These calculated values have been blurred a little, so none is exact

[approximate HSE06] 3C-SiC, one B atom in place of a host C atom directly beside B occupying one C site: thermodynamic 0/-1 level above the valence band = 0.79 eV
[approximate HSE06] α-quartz SiO2, nearest-neighbour pair of Hf substituting for Si and one S atom in place of a host O atom (remark: Hf_Si–S_O(+3) may not be converged; the host may rearrange around Hf_Si–S_O(+2)): E(+3/+2) − E_VBM = 0.43 eV
[approximate HSE06] wurtzite GaN, complex of B occupying one Ga site and Zn occupying one Ga site at nearest-neighbour separation: E(0/-1) − E_VBM = 0.64 eV
[approximate HSE06] polar orthorhombic HfO2 (space group Pca21), Sc on Hf's site next to Si on Hf's site (remark: the host may rearrange around Sc_Hf–Si_Hf(+1); the host may rearrange around Sc_Hf–Si_Hf(+2)): position of the +2/+1 level above the VBM = 0.46 eV